The numbers that follow are not calculations or measurements: all are machine-learned estimates of what the specified method would give. Some random noise has been added.

As for Ir(111) on ZnAl2O4(001) (spinel structure) with C at 0.86 monolayer coverage trapped beneath the film (remark: this method failed a lab check: a work of adhesion's change between two substrates), the interfacial work of separation with ML-r2SCAN+rVV10 comes out at 1.20 J/m².
Turning to Te on a host lattice site immediately neighbouring the La-on-Ge substitution in germanium, the ML-HSE06 complex binding energy (sum of the two neutral formation energies minus that of the neutral pair) amounts to 2.48 eV.
Q: What is the ML-r2SCAN segregation energy (minimum dopant energy over interface sites minus its energy within the semiconductor) for the Ru_i defect at the interface of Lu3Si5 (AlB2 type with ordered vacancies) on Si(111) (remark: an idealized interface)? A: about -2.6 eV.
Our ML-r2SCAN estimate of the interfacial segregation energy (energy at the preferred interface site, taking the semiconductor interior as zero) for In at a site normally held by Si sitting between the Cr film and the SiGe(110) surface (remark: an idealized interface) is about -0.9 eV.
Q: What is the ML-HSE06 defect-pair binding energy for ZnTe (F-43m) with a vacancy on the Te sublattice sitting right next to an extra Au atom between lattice sites (remark: all defects neutral)? A: about 3.4 eV.
For reference, the ML-HSE06 binding energy (neutral pair relative to its separate neutral parts, positive if bound) for a defect pair in germanium with substitutional B next to a substitutional N atom is 0.37 eV.
The binding energy (separated minus paired, all defects neutral) obtained with ML-HSE06 for a single F interstitial in the first coordination shell of the Mg_Si substitutional defect in α-quartz SiO2 is 2.1 eV.
